Values estimated by a neural network for possibly hypothetical materials (not calculations).

| compound | symmetry | system | theory | remark | result |
|---|---|---|---|---|---|
| GaAs<sub>1−x</sub>Sb<sub>x</sub> (x = 0.375)/Al<sub>0.375</sub>Ga<sub>0.625</sub>As<sub>0.8125</sub>Sb<sub>0.1875</sub> interface grown on GaAs(001) | - | - | ML-HSE06 + SOC | this method failed a lab check | conduction band lineup (Al<sub>0.375</sub>Ga<sub>0.625</sub>As<sub>0.8125</sub>Sb<sub>0.1875</sub> measured from GaAs<sub>0.625</sub>Sb<sub>0.375</sub>) 0.2 eV |
| Cr2AlPt | P63/mmc | (10-10) surface | an ML model of the study of adsorption in HSE06+D4 (starting from r²SCAN's structures) | - | H* adsorption energy ΔE<sub>ads</sub> (hybrid DFT, HSE06+D4) -0.7 eV |
| Ti<sub>2</sub>Ca<sub>2</sub>SrO<sub>7</sub> | P4<sub>2</sub>/mnm | - | ML-r²SCANh | - | predicted band gap 3.4 eV |
| BiLiS<sub>2</sub> | Pnma | - | ML-r2SCAN meta-GGA | - | predicted band gap 2.1 eV |
| Li3SbO4 | P2/c | Cl on O's site | ML-HSE06 hybrid DFT | further charges may be stable | trap level E<sub>t</sub> − E<sub>v</sub> (+/0) 4.2 eV |
| (001)-oriented Pt<sub>15</sub>Co<sub>5</sub>InU<sub>3</sub>Sc<sub>12</sub> surface | Immm | - | ML-r2SCAN meta-GGA | - | workfunction 3.8 eV |
| Sn<sub>2</sub>ZnCdRb<sub>4</sub> | Fmmm | - | ML-r2SCAN meta-GGA | - | predicted band gap 0.4 eV |
| La<sub>3</sub>Tc on a ZrO<sub>2</sub> substrate | - | - | ML-r2SCAN meta-GGA | a learned potential made the glass | work of adhesion W<sub>ad</sub> for rigid separation 3.5 J m⁻² |
| Na<sub>3</sub>Al<sub>3</sub>O<sub>7</sub>H<sub>2</sub> | Pnma | - | ML-r2SCAN meta-GGA | - | average electron effective mass 0.5 m_0 |
| Ru8Si7As | Pm-3m | (110) surface | ML-r2SCAN meta-GGA | - | workfunction 4.9 eV |
| SeSiAsO | P4/nmm | - | ML-r2SCAN meta-GGA | - | shear modulus of elasticity 16 GPa |
| NaTaO<sub>3</sub>/BaSnO<sub>3</sub> interface grown on SrSnO<sub>3</sub>(001) | - | - | an ML model of a dielectric-dependent hybrid + SOC | this method failed a lab check | valence band lineup (NaTaO<sub>3</sub> measured from BaSnO<sub>3</sub>) 0.4 eV |
| UKSbO<sub>6</sub> | Ima2 | - | ML-G0W0 with spin-orbit coupling | - | predicted band gap 4.4 eV |
| Ga<sub>8</sub>Mn<sub>3</sub>CuO<sub>16</sub> | P-4m2 | - | ML-r²SCAN+U | - | bulk modulus B 186 GPa |
| film of Al<sub>0.6</sub>Zr<sub>0.4</sub>O<sub>1.7</sub> on GaSb | - | - | ML-r²SCAN with hybrid band edges | a learned potential made the glass; this method failed a lab check | CBO (Al<sub>0.6</sub>Zr<sub>0.4</sub>O<sub>1.7</sub> relative to GaSb) 2.2 eV |
| Sn<sub>11</sub>Al<sub>2</sub>C<sub>6</sub>N<sub>5</sub> | C222 | v<sub>N</sub><sup>0</sup>, nitrogen-rich environment | ML-r2SCAN meta-GGA | - | formation energy 3.0 eV |
| K<sub>2</sub>TeO<sub>3</sub> | P-4m2 | - | ML-r2SCAN meta-GGA | - | clamped-ion permittivity ε<sub>∞</sub> computed with the r2SCAN functional 2.7 |
| V2O5·H2O | P1 | - | ML-r2SCAN meta-GGA | - | total (electronic + ionic) dielectric constant 17 |
| film of BaO(100) on α-W(100), lattice match 2 | - | - | ML-r²SCAN+rVV10 | this method failed a lab check | work of interfacial separation 1.9 J m⁻² |
| Y<sub>2</sub>Ce<sub>2</sub>O<sub>7</sub> | Fd-3m | - | ML-HSE06 hybrid DFT | - | predicted band gap 3.6 eV |
| WSc<sub>4</sub>Lu<sub>2</sub>N<sub>8</sub> | Imm2 | - | ML-r2SCAN meta-GGA | - | clamped-ion permittivity ε<sub>∞</sub> computed with the r2SCAN functional 9 |
| a-Al<sub>2</sub>O<sub>3</sub>–Nb<sub>2</sub>O<sub>5</sub> (60 mol% Al<sub>2</sub>O<sub>3</sub>, 40 mol% Nb<sub>2</sub>O<sub>5</sub>) | - | - | ML-r²SCAN with HSE06's shift | a learned potential made the glass; this method failed a lab check | predicted optical gap E<sub>opt</sub> from Tauc extrapolation 4.4 eV |
| (114)-oriented V<sub>3</sub>NbO<sub>10</sub> surface | P-4m2 | - | ML-r²SCAN+rVV10 | - | valence band maximum below the vacuum level 7.6 eV |
| SnGeSi<sub>2</sub> | I-42d | - | ML-r2SCAN meta-GGA | - | total (electronic + ionic) dielectric constant 14 |
| Nb<sub>2</sub>CdN<sub>6</sub> | P2<sub>1</sub>/c | Cl<sub>N</sub> | ML-HSE06 hybrid DFT | further charges may be stable | trap level E<sub>t</sub> − E<sub>v</sub> (+/0) 1.0 eV |
| (210)-oriented Co<sub>4</sub>RhPd<sub>3</sub>Ho<sub>4</sub> surface | Pm | - | ML-RPBE | - | E<sub>ad</sub> of Cl using RPBE -2.2 eV |
| amorphous Hf58Si25Al17 oxide | - | - | ML-r²SCAN+rVV10 | a learned potential made the glass | Young's modulus (Y) 123 GPa |
| Pbcn FeAl3Si2(001) on I4/mmm Hf3Te2(001) | - | - | ML-r²SCAN+rVV10 | this method failed a lab check | work of interfacial separation 0.8 J m⁻² |
| As<sub>16</sub>S<sub>17</sub> | P1 | - | ML-r2SCAN meta-GGA | - | clamped-ion permittivity ε<sub>∞</sub> computed with the r2SCAN functional 5.3 |
| Zr<sub>2</sub>Y<sub>6</sub>KN<sub>9</sub> | R3m | - | ML-r2SCAN meta-GGA | - | E<sub>f</sub> -1.8 eV/atom |
| TaScBa<sub>2</sub>O<sub>6</sub> | Fm-3m | W<sub>Ta</sub> | ML-HSE06 hybrid DFT | further charges may be stable | trap level E<sub>t</sub> − E<sub>v</sub> (0/−) 4.1 eV |
| Sr<sub>3</sub>In on a SiO<sub>2</sub> substrate | - | - | ML-r2SCAN meta-GGA | a learned potential made the glass | work of adhesion W<sub>ad</sub> for rigid separation 2.7 J m⁻² |